# Values estimated by a neural network for real and hypothetical materials

Within ML-HSE06 + spin-orbit coupling, InAs/In₀.₆₈₇₅Al₀.₁₂₅Ga₀.₁₈₇₅As on a (110) GaSb substrate (remark: this method failed a lab check) is found to have a conduction band offset ΔEc (positive if lower in InAs) of 0.06 eV.
GaAs0.875Sb0.125/Al0.3125Ga0.6875As0.4375Sb0.5625 on InP(001) was studied in ML-HSE06 + spin-orbit coupling (remark: this method failed a lab check), where its conduction band offset ΔEc (positive if lower in GaAs₀.₈₇₅Sb₀.₁₂₅) equals 0.60 eV.